Estimated by a model fitted to DFT

According to ML-predicted r2SCAN, Ge migration by the interstitial mechanism in In2O3 (space group Ia-3) (bixbyite, charge +4) has a migration enthalpy of 1.48 eV.

At the estimated r2SCAN level, Cl_N bound to a nearest-neighbour N vacancy [+3] in BN (space group P63/mmc) (hexagonal) shows a rate-limiting migration barrier of 5.22 eV.

According to ML-estimated HSE06, the +2 state of C-site Zr with an adjacent C vacancy in SiC (3C) has a migration barrier of 6.62 eV.

According to surrogate r2SCAN, La migration by the vacancy mechanism in ZnTe (space group F-43m) (zinc-blende, on Zn's site, paired with a vacancy of Zn, charge -1) has a migration barrier of 1.66 eV.

According to surrogate HSE06, the Cr interstitial carrying total charge +3 in YF3 (orthorhombic) has an activation energy for migration of 1.81 eV.

At the estimated r2SCAN level, hydrogen migration by the interstitial mechanism in SiO2 (space group P3221) (α-quartz, charge -1) shows a kinetic barrier to long-range diffusion of 0.74 eV.

According to estimated r2SCAN, interstitial W, q = +2 in GaAs (space group F-43m) (zinc-blende) has a migration barrier of 1.34 eV.

At the ML-predicted HSE06 level, Mn_Si bound to a nearest-neighbour Si vacancy [+1] in silicon shows a migration barrier of 1.37 eV.

At the estimated r2SCAN level, interstitial Mn [+2] in Si2N2O (space group Cmc21) (orthorhombic) shows an energy barrier for diffusion (excluding formation) of 0.44 eV.

At the estimated r2SCAN level, migration of interstitial gold in CdTe (space group F-43m) (zinc-blende, charge +1) shows a migration barrier of 0.49 eV.

At the ML-estimated HSE06 level, migration of interstitial Fe in ZnO (space group P63mc) (wurtzite, charge +3) shows an activation energy for migration of 0.86 eV.

At the surrogate HSE06 level, S migration by the interstitial mechanism in Cu2O (space group Pn-3m) (cuprite, charge 0) shows a migration barrier of 0.59 eV.

According to surrogate HSE06, interstitial Fe [+2] in HfZrO4 (ordered ferroelectric) has an energy barrier for diffusion (excluding formation) of 2.13 eV.

At the surrogate r2SCAN level, S in interstitial configuration in charge state +2 in Sc2O3 (space group Ia-3) (bixbyite) shows a rate-limiting migration barrier of 1.57 eV.

At the estimated r²SCAN level, interstitial vanadium diffusion in BAs (space group F-43m, No. 216) (zinc-blende, q=+1) shows a migration barrier of 2.38 eV.

According to surrogate HSE06, Hf(i), q = +2 in zinc-blende ZnSe has a kinetic barrier to long-range diffusion of 1.32 eV.